At the ML-DFT (r2SCAN) level, amorphous Ta-Hf-Ni (41 at.% Hf and 5 at.% Ni, balance Ta) (remark: a learned potential made the glass) shows a density of 14.83 g/cm³. At the ML-r²SCAN with HSE06's shift level, amorphous magnesium silicon oxide (Si/(Mg+Si) = 0.48) (remark: a learned potential made the glass; this method failed a lab check) shows an estimated Tauc gap of 5.79 eV. According to ML-r²SCAN+rVV10, Li2Se(110)/Cu2CdGeTe4(110), lattice match 2 (remark: this method failed a lab check) has a work of separation of 0.53 J/m². According to ML-r²SCAN+rVV10 with HSE06 band edges, H in an interstitial position in As1 Ba1 Li1 (#187) (in the growth that favours it most) (remark: further charges may be stable) has a formation energy with Fermi level in mid gap of 0.80 eV. According to ML-DFT (r2SCAN), Ge7 Pt1 Si16 (#194) has a mean linear thermal expansion at 300 K of 4.6 ppm/K. At the ML-PBEsol + SOC level, Ca2 Ge2 Sn1 (#127) shows a phonon-limited resistivity at 300 K of 36.6 μΩ cm. At the ML-DFT (r2SCAN) level, In1 Ti1 Zr4 (#65) shows a shear modulus of 38.6 GPa. According to ML-DFT (r2SCAN), the (10-11) face of Ag2 Pt3 Sr1 (#191) has a work function of 4.20 eV. According to ML-r²SCAN+rVV10 with HSE06 band edges, monolayer HfS2 on CoSi2(110) (remark: this method failed a lab check) has an electron barrier of 0.35 eV. At the ML-DFT (r2SCAN) level, Co6 Pd1 Ta1 (#123) shows a shear modulus of 82 GPa. According to ML-hybrid DFT (HSE06), S on Zn's site in Zn9Te6Se2S (P2221) (remark: further charges may be stable) has a transition level above valence band (+1/0) of 0.12 eV. At the ML-HSE06 + SOC level, the In0.125Ga0.875As0.125Sb0.875/AlSb heterojunction, pseudomorphic on InP(110) (remark: this method failed a lab check) shows an electron barrier from the first layer into the second of 0.06 eV. At the ML model of the study of a defect (r²SCAN+rVV10, against HSE06's band edges) level, Ni in an interstitial position in Ca3 Ga2 P4 (#15) (remark: further charges may be stable) shows a defect's formation energy in mid-gap, under the growth that favours it of 1.27 eV. According to ML-DFT (r2SCAN), In1 Na1 Se2 (#2) has an electronic permittivity by r2SCAN of 5.80. According to ML-DFT (r2SCAN), Hf3Ir on amorphous ZrO2 (remark: a learned potential made the glass) has a unrelaxed work of separation of 4.26 J/m². At the ML-DFT (r2SCAN) level, a single indium impurity atom in Au (#139) shows a heat of solution from its element of -0.61 eV.